Properties predicted by machine learning for known or invented materials (not first-principles results):

single-layer WSSe (Se side down) on a Cu(111) electrode | ML-r2SCAN+rVV10 | work of adhesion W_adh for rigid separation: 0.73 J/m^2
ErSnGe [Cmcm, orthorhombic] | ML-r2SCAN+rVV10 | modulus of rigidity (G): 50 GPa
Sr6BeNb2O12 [C2/m, monoclinic] | ML-r2SCAN | effective mass of a hole (m*_h): 3.5 mₑ
Mg2Ir3Sn [R-3m] | ML-r2SCAN | plasma frequency: 3.62 eV
melt-quenched amorphous GeSiTeS (atomic ratio Ge:Si:Te:S = 27:12:44:17) | ML-r2SCAN+D3 (remark: a learned potential made the glass) | estimated gap without tail states: 1.22 eV
Ge2ON2 [Pnnm] | ML-r2SCAN | ε(0): 7.2
Eu on ZnSe(110) | ML-r2SCAN | interface energy E_int: -4.46 J/m^2
tetragonal Bi2O2Se(101) covered by cubic ZrB12(100) | ML-r2SCAN+rVV10 with HSE06 band edges (remark: this method failed a lab check) | barrier height Φ_Bn: -0.64 eV
4H-SiC(0001) contacted by TaSi2 | ML-r2SCAN with HSE06 band edges (remark: this method failed a lab check) | barrier height Φ_Bn: 1.53 eV
YAuS2 (100) surface [Pnma, orthorhombic] | ML-r2SCAN | ionization potential (IP): 6.22 eV
melt-quenched amorphous Si–Ba–O–N (33.1 at.% Si, 5 at.% Ba, 43.3 at.% O and 18.6 at.% N) | ML-r2SCAN (remark: a learned potential made the glass) | static dielectric constant ε_0: 6.92
norsethite barium magnesium carbonate [R-3c, rhombohedral], substitutional F on the O site, at the chemical potential limit most favorable to the defect | ML-r2SCAN with HSE06 band edges (remark: further charges may be stable) | formation energy for E_F in the middle of the band gap: 2.19 eV